Machine-learning estimates for possibly hypothetical materials.

Calculations on non-crystalline (Ga$_{0.42}$Sc$_{0.34}$La$_{0.24}$)$_{2}$O$_{3}$ with an ML model of a learned potential yield a density (d) of 4.74 g/cc.
Calculations on the Y$_\text{Sr}$ defect in Sr$_{2}$LaReO$_{6}$ (space group R3) with ML-r2SCAN with HSE06 band edges (remark: further charges may be stable) yield a (+/0) defect level above the top of the valence band of 1.54 eV.